| Formula | Space group | Theory | Electronic permittivity |
|---|---|---|---|
| Sr2CdAs2 | Ibam | ML-hybrid DFT (HSE06) | 9 |